Ta$_{6}$Ti$_{9}$Zn$_{2}$C$_{8}$ (01$\bar{1}$5) surface (space group R$\bar{3}$m)
functional: ML-RPBE
adsorption energy of atomic oxygen at the GGA-RPBE level: -2.91 eV

a-Si$_{0.49}$Mg$_{0.46}$Ti$_{0.05}$O$_{1.03}$N$_{0.34}$
functional: ML-r²SCAN
remark: a learned potential made the glass
formation energy E$_{f}$: -2.44 eV atom⁻¹

AuS2 (space group Pnnm), (100) surface
functional: ML-r²SCAN
vacuum work function: 5.40 eV

Ba$_{3}$NbAl$_{2}$Ni$_{3}$W$_{2}$ (space group R$\bar{3}$m)
functional: ML-r²SCAN
formation enthalpy: -0.06 eV atom⁻¹

SbVO$_{5}$ (100) surface (space group P4/n), from the bulk band edges
functional: ML-HSE
ionization potential: 9.72 eV

V$_{4}$CdCoCl$_{8}$O$_{28}$ (space group P$\bar{1}$)
functional: ML-r2SCAN+U
CBM effective mass: 15.4 m_0

PdTi$_{2}$O$_{6}$ (space group C2/c)
functional: ML-r2SCAN+U+rVV10
K$_{0}$: 176 GPa

Ga$_{3}$Al$_{2}$ (010) surface (space group P$\bar{1}$)
functional: ML-GGA-PBEsol
γ$_{surf}$: 0.67 J/m2

WMo$_{2}$Rh$_{3}$Pd$_{3}$ (space group Pmmn), neutral Rh vacancy defect ($\mathrm{Vac_{Rh}}$), Rh-rich
functional: ML-r²SCAN
E$_{f}$: 2.54 eV

ZrWNi (space group I4/mmm)
functional: ML-r²SCAN
intraband plasma frequency: 4.29 eV

Ir$_{2}$In (space group Pnma)
functional: ML-PBEsol+SOC
room-temperature resistivity: 51 μΩ·cm

MgCd$_{2}$ZnTe$_{4}$ (space group I$\bar{4}$), Tm-on-Zn substitution ($\mathrm{Tm_{Zn}}$), Δμ at the growth limit of lowest defect ΔH$_{f}$
functional: ML-r2SCAN+rVV10 with HSE06 band edges
remark: further charges may be stable
formation energy with the Fermi level at midgap: 1.02 eV